Approximate values: calculated results with some random noise added.

Based on approximate r2SCAN+rVV10 with HSE06 band edges, the Schottky barrier to the valence band for Ni (110) (Fm-3m) on RbDyO2 (10-14) (R-3m) (remark: this method failed a lab check: a barrier's change between two metals on one substrate; 4f levels left out) is estimated at about 2.74 eV.
For NbCr2 on a GaN (10-10) substrate (remark: this method failed its lab check), the Schottky barrier to the valence band at the approximate r2SCAN with HSE06 band edges level of theory is 2.50 eV.
Going by approximate r2SCAN with HSE06 band edges, the Schottky barrier to the valence band for Na on a CdS (0001) substrate (remark: this method failed a lab check: a barrier's change between two contacts on one III–V crystal; this method failed a lab check: a barrier's change between two nitrides or other such compounds on Si or Ge) should be about 3.0 eV.
The Schottky barrier to the valence band for V8N (100) (P42/mnm) on Zn2SiO4 (11-20) (R-3) (remark: this method failed a lab check: a barrier's change between two metals on one substrate), according to approximate r2SCAN+rVV10 with HSE06 band edges, is about 3.61 eV.
For Pd2Ga on a 4H-SiC (0001) substrate (remark: this method failed its lab check), we find the approximate r2SCAN with HSE06 band edges Schottky barrier to the valence band to be 1.89 eV.
For ZrCr2 on a Si (111) substrate (remark: this method failed its lab check), the approximate r2SCAN with HSE06 band edges Schottky barrier to the valence band is about 1.03 eV.
Evaluating the Schottky barrier to the valence band for NiAs2 on H-terminated diamond(001) (remark: this method failed its lab check) with approximate r2SCAN with HSE06 band edges gives about 0.61 eV.
For Lu on a Ga2AsP (110) substrate (remark: this method failed a lab check: a barrier's change between two contacts on one III–V crystal; this method failed a lab check: a barrier's change between two nitrides or other such compounds on Si or Ge), we find the approximate r2SCAN with HSE06 band edges Schottky barrier to the valence band to be about 1.15 eV.
This section concerns Yb3Si5 on an AlAs (001) substrate (remark: this method failed a lab check: a barrier's change between two contacts on one III–V crystal; this method failed a lab check: a barrier's change between two nitrides or other such compounds on Si or Ge), whose Schottky barrier to the valence band in approximate r2SCAN with HSE06 band edges is about 2.11 eV.
Within approximate r2SCAN with hybrid band edges, the VBO (semiconductor relative to the insulator) for a-Mg0.9Nb0.1O1.15 deposited on 4H-SiC (remark: a learned potential made the glass) comes to about 2.45 eV.
